Machine-learning estimates for known or invented materials (not calculations):

With ML-r2SCAN+rVV10 with HSE06 band edges, we obtain for the tetragonal BaWO₄(001)/hexagonal MoTe₂(0001) heterojunction a valence offset (film less substrate) of -2.90 eV.
With ML-HSE06, we obtain for Mg on Zn's site in AgZn3InS5 (P1) (remark: further charges may be stable) a transition level above valence band (0/-1) of 2.80 eV.
With ML-r2SCAN, we obtain for ZnB₂S₄ (I-4) a hole mass of 0.95 m_e.
With ML-r2SCAN+rVV10, we obtain for 2L-Sr(OH)₂ (remark: this method failed a lab check) a work of separation of 0.477 J/m².
Calculations on amorphous Ga84La16 oxide with ML-r2SCAN+rVV10 (remark: a learned potential made the glass) yield a Young's modulus of 103 GPa.
With ML-r2SCAN, we obtain for Y2ScPt3Si4 (P-4m2) a formation energy of -1.14 eV per atom.
With ML-r2SCAN+rVV10, we obtain for a (001) slab of SnUTl₂Se₄ (P2/m) (from the bulk band edges) an ionization energy of 3.81 eV.
With ML-r2SCAN+rVV10, we obtain for C₉H₂₁AuBr₅P (Cc) a predicted band gap of 1.78 eV.